Estimates for ideal, clean interfaces

ML-estimated r2SCAN+rVV10 predicts that BAs(110) [F-43m] deposited on Li₂Se(110) [Fm-3m] has a W_sep of 0.43 J m-2. ML-estimated r2SCAN+rVV10 gives Hf₂S(10-12) [P6₃/mmc] deposited on SrTe(100) [Fm-3m] (remark: this method failed a lab check: work of separation) a W_sep of 1.09 J m-2. ML-estimated r2SCAN+rVV10 gives LiPb(11-20) [R-3m] deposited on FeSe₂(010) [Pnnm] (remark: this method failed a lab check: work of separation) a W_sep of 0.99 J m-2. ML-estimated r2SCAN+rVV10 predicts that LaCd(100) [Pm-3m] deposited on YB₁₂(100) [Fm-3m] has a W_sep of 3.41 J m-2. ML-estimated r2SCAN+rVV10 gives PrH₂(111) [Fm-3m] deposited on CaMg₂N₂(0001) [P-3m1] (remark: this method failed a lab check: work of separation) a W_sep of 0.83 J m-2. ML-estimated r2SCAN+rVV10 predicts that Re(0001) on NbB(111) (CrB structure) (remark: this method has passed no lab check, and failed one on pairs that react) has a W_sep of 5.1 J m-2. ML-estimated r2SCAN+rVV10 predicts that P-62m TaN(11-20) on Pm-3m PrCd(100) has a W_sep of 3.02 J m-2. ML-estimated r2SCAN+rVV10 predicts that MoO₂(101) [P4₂/mnm] deposited on Mo(110) [Im-3m] has a W_sep of 3.42 J m-2. ML-estimated r2SCAN+rVV10 gives BaI₂(001) [Pnma] deposited on SrGeTeO₆(0001) [P312] a W_sep of 1.16 J m-2. ML-estimated r2SCAN+rVV10 predicts that Li(110) [Im-3m] deposited on SrMg₂As₂(0001) [P-3m1] (remark: this method failed a lab check: work of separation) has a W_sep of 0.92 J m-2. ML-estimated r2SCAN+rVV10 gives V₃Si(100) [Pm-3n] deposited on ScVO₄(110) [I4₁/amd] (remark: this method failed a lab check: work of separation) a W_sep of 2.33 J m-2. ML-estimated r2SCAN+rVV10 predicts that FeNi₃(110) [Pm-3m] deposited on Ti₃Ge(110) [I-4] has a W_sep of 4.35 J m-2. ML-estimated r2SCAN+rVV10 gives BN(110) [F-43m] deposited on Cu₂SiSe₃(010) [Cc] a W_sep of 0.31 J m-2. ML-estimated r2SCAN+rVV10 gives Sc₃InN(111) [Pm-3m] deposited on RbLaO₂(0001) [R-3m] (remark: this method failed a lab check: work of separation) a W_sep of 0.41 J m-2. ML-estimated r2SCAN+rVV10 predicts that PaAs₂(001) [P4/nmm] deposited on MnTe(10-10) [P6₃/mmc] (remark: this method failed a lab check: work of separation) has a W_sep of 0.66 J m-2. ML-estimated r2SCAN+rVV10 predicts that Zr(0001) on an YB₆(111) substrate (remark: this method has passed no lab check, and failed one on pairs that react) has a W_sep of 3.3 J m-2.